Q: What does ML-DFT-r2SCAN give for YO2 in C2/c, monoclinic?
A: The polaronic electron mass is 3.80 m_0.

Task: estimate the ML-r2SCAN+rVV10 and r2SCAN result for CaMgP2Se6 in R3, rhombohedral.
Answer: polaronic electron mass 1.17 m_0

Q: What does ML-r2SCAN+rVV10 and r2SCAN give for Na5InP6O18 in Cm, monoclinic?
A: The polaronic electron mass is 3.30 m_0.

Task: estimate the ML-DFT-r2SCAN result for Li8TiO6 in R-3, rhombohedral.
Answer: polaronic electron mass 14.0 m_0

Q: What does ML-r2SCAN+rVV10 and r2SCAN give for ordered CdTe0.25Se0.5S0.25 in I-42m, tetragonal?
A: The polaronic electron mass is 0.113 m_0.

Q: What does ML-DFT-r2SCAN give for ordered CrSiMo1.5W1.5O13 in P1, triclinic?
A: The polaronic electron mass is 8.2 m_0.

Task: estimate the ML-r2SCAN+rVV10 and r2SCAN result for BaCa3Se4 in P63/mmc.
Answer: polaronic electron mass 0.71 m_0

Q: What does ML-DFT-r2SCAN give for Na5Tm4C4O16F in I-4, tetragonal?
A: The polaronic electron mass is 1.51 m_0.

Q: What does ML-DFT-r2SCAN give for SrBi2TiO6 in R3?
A: The polaronic electron mass is 4.2 m_0.

Q: What does ML-DFT-r2SCAN give for PdPtSbO6 in C2/c?
A: The polaronic electron mass is 1.21 m_0.

Q: What does ML-DFT-r2SCAN give for Bi2CrO6 in P21?
A: The polaronic electron mass is 6.2 m_0.

Task: estimate the ML-DFT-r2SCAN result for Mg3(PO4)2 in P2/c, monoclinic.
Answer: polaronic electron mass 0.76 m_0

Q: What does ML-DFT-r2SCAN give for Cs2KC6N9 in P63/m, hexagonal?
A: The polaronic electron mass is 2.16 m_0.

Task: estimate the ML-r2SCAN+rVV10 and r2SCAN result for TiOF2 in I-42m.
Answer: polaronic electron mass 8.2 m_0

Q: What does ML-DFT-r2SCAN give for Na3LiP2O7 in C2221, orthorhombic?
A: The polaronic electron mass is 1.28 m_0.

Q: What does ML-DFT-r2SCAN give for AcOCl in P4/nmm, tetragonal?
A: The polaronic electron mass is 0.93 m_0.